# Approximate values from a learned model for known or invented materials (not first-principles results)

Calculations on SrAu13 (space group P-6) with ML-r2SCAN meta-GGA yield a shear modulus G of 19 GPa. With ML-r2SCAN+rVV10, we obtain for Pmn21 Cu2ZnSiS4(110) on P-3m1 PtSe2(0001) (remark: this method failed a lab check) an interface separation energy of 0.3 J/m2. Calculations on 75MgO-20.6La$_2$O$_3$-4.4Ta$_2$O$_5$ glass (mol%) with ML-r2SCAN meta-GGA (remark: a learned potential made the glass) yield a predicted E$_g$ including tail states of 3.7 eV. With ML-r2SCAN+rVV10, we obtain for Sr$_2$B$_2$O$_5$(001) on SnO$_2$(101), lattice match 3 (remark: this method failed a lab check) an interface separation energy of 1.5 J/m2. With ML-r2SCAN+rVV10, we obtain for TmTl(110) on BaPd(010) (remark: this method failed a lab check) an interface separation energy of 1.2 J/m2. With ML-r2SCAN+rVV10 with HSE06 band edges, we obtain for a phosphorus substitutional on sulfur in Al$_2$CuCsS$_4$ (space group Ima2) (Δμ at the growth limit of lowest defect ΔH$_f$) (remark: further charges may be stable) a defect formation energy with E$_F$ halfway between the VBM and CBM of 1.0 eV. With ML-r2SCAN+rVV10 on a learned potential's paths, we obtain for Ca migration by the vacancy mechanism in Ca4TeSe3 (space group R3m) (charge: 2, path: the easiest) a migration barrier of 0.6 eV. With ML-r2SCAN meta-GGA, we obtain for InNiCe (space group P-62m) a predicted band gap of 0.0 eV. Calculations on the La$_{0.5}$Y$_{0.5}$Ga$_{0.5}$Lu$_{0.5}$O$_3$/Pb$_{0.5}$Sr$_{0.5}$SnO$_3$ heterojunction, strained to YScO$_3$ (001) with an ML model of a dielectric-dependent hybrid+SOC (remark: this method failed a lab check) yield a VBM of La$_{0.5}$Y$_{0.5}$Ga$_{0.5}$Lu$_{0.5}$O$_3$ relative to Sr$_{0.5}$Pb$_{0.5}$SnO$_3$ of -0.2 eV. Calculations on FeAl(VO4)2 (space group C2/m) with ML-r2SCAN meta-GGA yield an average electron effective mass of 10 m_e. With ML-r2SCAN+U, we obtain for Li$_{10}$Te$_2$Se$_3$Br$_8$Cl$_{12}$ (space group P6$_3$/mmc) (remark: without LO-TO splitting) a top zone-centre optical mode of 409 cm⁻¹. Calculations on Ta(110) on an orthorhombic perovskite-structured CaSnO$_3$(001) substrate with ML-r2SCAN+rVV10 with HSE06 band edges yield an n-SBH of 0.2 eV. Calculations on Sr$_9$Ca$_3$Ge$_8$Ir$_8$ (space group Pmm2) with ML-DFT (PBEsol) yield a predicted band gap of 0.0 eV. Calculations on PuTlFr$_2$Br$_6$ (space group Fm-3m) with ML-r2SCAN+rVV10 yield a formation energy of -1.8 eV per atom. Calculations on Al$_3$Ni$_4$Si(11-23) surface (space group R3) with ML-r2SCAN meta-GGA yield a surface formation energy of 2.0 J/m2. With ML-r2SCAN+rVV10 with HSE06 band edges, we obtain for CuAu(101) on a HfO$_2$(210) (polar orthorhombic hafnia type) substrate an n-SBH of 3.0 eV. With ML-r2SCAN+rVV10 with HSE06 band edges, we obtain for the NaI(100)/KHoS$_2$(10-14) interface (remark: 4f levels left out) a VBM of NaI relative to KHoS$_2$ of -0.5 eV. Calculations on Sn$_4$TeS$_3$ (space group C2/c) with ML-r2SCAN and r2SCAN+rVV10 yield an ion-clamped dielectric constant of 18. With ML-r2SCAN with HSE06 band edges, we obtain for Fe on Cu's site in Cu2WO4 (space group P-1) (remark: further charges may be stable) a trap level E$_t$ − E$_v$ (+1/0) of 1.6 eV. With ML-r2SCAN meta-GGA, we obtain for Pd alloyed with Ge (T = 700 K) a GB segregation free energy of -0.6 eV. With ML-r2SCAN and PBEsol+U, we obtain for stannite CFTS an ion-clamped dielectric constant of 12. Calculations on bilayer NbOsSe$_4$ with ML-r2SCAN+rVV10 (remark: this method failed a lab check) yield a separation work of 0.37 J/m2. Calculations on bilayer AgGaP$_2$Se$_6$ with ML-r2SCAN+rVV10 (remark: this method failed a lab check) yield a separation work of 0.27 J/m2. With ML-r2SCAN meta-GGA, we obtain for a Rh$_3$Mg gate on amorphous Al$_2$O$_3$ (remark: a learned potential made the glass) an ideal work of separation with unrelaxed surfaces of 2.0 J/m2. Calculations on the In$_{0.8125}$Ga$_{0.1875}$As$_{0.6875}$P$_{0.3125}$/Al$_{0.75}$Ga$_{0.25}$As$_{0.4375}$Sb$_{0.5625}$ heterojunction, strained to GaAs (001) with ML-HSE06+SOC (remark: this method failed a lab check) yield a VBM of In$_{0.8125}$Ga$_{0.1875}$As$_{0.6875}$P$_{0.3125}$ relative to Al$_{0.75}$Ga$_{0.25}$As$_{0.4375}$Sb$_{0.5625}$ of -0.3 eV. With ML-r2SCAN+rVV10, we obtain for the Co–Sn antisite pair in SnCoCa (space group P4/nmm) (charge: 0) a site-exchange energy for two neighboring atoms of 2.2 eV. Calculations on 25Al$_2$O$_3$-38.7SiO$_2$-36.2SrO glass (mol%) with ML-r2SCAN+rVV10 (remark: a learned potential made the glass) yield a formation energy per atom (E$_{form}$) of -3.2 eV per atom. With ML-r2SCAN meta-GGA, we obtain for Pd$_2$LiP(110) surface (space group Fm-3m) an adsorption energy E$_{ads}$ of H at the r2SCAN level of -0.4 eV. Calculations on the PbTi$_3$O$_7$(100)/CuAlS$_2$(110) interface with ML-r2SCAN+rVV10 with HSE06 band edges yield a VBM of PbTi$_3$O$_7$ relative to CuAlS$_2$ of -1.2 eV. With ML-r2SCAN meta-GGA, we obtain for BaCaH3Br4Cl (space group Pnma) an average electron effective mass of 0.8 m_e. With ML-r2SCAN+rVV10, we obtain for Al4(C2S6)3 (space group C2) (remark: without LO-TO splitting) a top zone-centre optical mode of 1070 cm⁻¹. Calculations on NaCuGaF6 (space group C2/c) with ML-r2SCAN meta-GGA (remark: without LO-TO splitting) yield a top zone-centre optical mode of 558 cm⁻¹.